Properties predicted by machine learning for possibly hypothetical materials:

* Ba2TeBr2 (space group Pnma): ML-DFT-r2SCAN electron polaron binding 54 meV